ML-r²SCAN gives Sc₂PdZn₃In₄ intermetallic (space group P-4m2, No. 115) a best-axis ρλ of 14.7 ×10⁻¹⁶ Ω m². ML-r²SCAN gives TiTa₂₄W₇ intermetallic (space group Fmmm, No. 69) a best-axis ρλ of 5.92 ×10⁻¹⁶ Ω m². ML-r²SCAN gives Y2RhCuSc4 (space group Amm2) a best-axis ρλ of 19.0 ×10⁻¹⁶ Ω m². ML-r²SCAN gives Sc₃Fe₄As₄ (scandium iron arsenide) (space group Pm, No. 6) a best-axis ρλ of 49.3 ×10⁻¹⁶ Ω m². ML-r²SCAN gives Ba₂SiZn₃Sn₄ (space group P-4m2, No. 115) a best-axis ρλ of 15.4 ×10⁻¹⁶ Ω m². ML-r²SCAN gives Y₂Cu₂Al intermetallic (space group C2/c, No. 15) a best-axis ρλ of 16.2 ×10⁻¹⁶ Ω m². ML-r²SCAN predicts that Ca₂Pd₄Hf₃Sb (calcium palladium hafnium antimonide) (space group R-3m, No. 166) has a best-axis ρλ of 20.6 ×10⁻¹⁶ Ω m². ML-r²SCAN predicts that Pd5Cu2Ni5 (space group C2/m) has a best-axis ρλ of 8.8 ×10⁻¹⁶ Ω m². ML-r²SCAN gives V5C6Ga (space group Immm) a best-axis ρλ of 11.2 ×10⁻¹⁶ Ω m². ML-r²SCAN predicts that CoVB₄ (cobalt vanadium boride) (space group Immm, No. 71) has a best-axis ρλ of 13.3 ×10⁻¹⁶ Ω m². ML-r²SCAN predicts that MnV₃ intermetallic (space group R-3m, No. 166) has a best-axis ρλ of 11.3 ×10⁻¹⁶ Ω m². ML-r²SCAN gives YMn2In (space group P63/mmc) a best-axis ρλ of 23.1 ×10⁻¹⁶ Ω m². ML-r2SCAN+rVV10 predicts that CaLaSb (space group I4/mmm) has a best-axis ρλ of 22.9 ×10⁻¹⁶ Ω m². ML-r²SCAN predicts that Cd5Ga5Pd4 (space group P21/c) has a best-axis ρλ of 16.0 ×10⁻¹⁶ Ω m². ML-r²SCAN gives Mo2GaSi3 (space group P1) a best-axis ρλ of 21.0 ×10⁻¹⁶ Ω m². ML-r²SCAN predicts that MgPtRh₄Ga₂ intermetallic (space group P4/mmm, No. 123) has a best-axis ρλ of 13.0 ×10⁻¹⁶ Ω m².